Machine-learning estimates for possibly hypothetical materials (not calculations)

Compound, Symmetry, Theory, Im ε_inter at ħω = 0.75 eV
YMo, Pm, ML-r²SCAN, 43.4
Hf2ScPt9, P4/mmm, ML-r²SCAN, 8.3
BeGa4FePd6, P-3, ML-r²SCAN, 48.8
Ti7Mn3Al14Fe4W35, I4/mmm, ML-r²SCAN, 56
Mg2Ni2Si, P-31m, ML-r²SCAN, 19.6
LaNiZnSn2, P4/nmm, ML-r²SCAN, 29.8
Zn9Ga4NiPt2Au2, Pmma, ML-r²SCAN, 55
Pt5MgP, P4/mmm, ML-r²SCAN, 24.1
MgPd4Zr, Cmmm, ML-r²SCAN, 33.3
AlCuAs2, P4/nmm, ML-r²SCAN+rVV10, 24.3
AgPdPt2, P3m1, ML-r²SCAN, 61
Y6Ge3SeS2, C2/m, ML-r²SCAN, 13.9
BeGa3Cu17SiPd2, P4/mmm, ML-r²SCAN, 46.1
Mg5CuAg7Au11, P4bm, ML-r²SCAN, 43.6
Mn3Ni4C4, P21/m, ML-r²SCAN, 41.2
Ti2V5Co4, C2/m, ML-r²SCAN, 52